Q: What does ML-r2SCAN give for TaCr2 on β-Ga2O3(001)?
A: The interfacial energy is -0.08 J/m2.